According to ML-r2SCAN meta-GGA, Ta2NbFe8Hf (P3m1) has a cohesive energy per atom of 5.65 eV atom⁻¹.
At the ML-r2SCAN+U shifted to the HSE06 gap level, the magnesium calcium cobalt oxide Mg14CaCoO16 (No. 47) shows a lowest photon energy with direct absorption coefficient α_dir ≥ 1 μm⁻¹ of 5.45 eV.
At the ML-r2SCAN + spin-orbit coupling level, the gadolinium zirconium oxide Gd4Zr3O12 (No. 2) shows a conduction-electron spin splitting of 0.0 meV.
At the ML-r2SCAN meta-GGA level, intermetallic Sc3MgCo8 (No. 160) shows a minimum unscreened plasma energy over polarizations of 3.41 eV.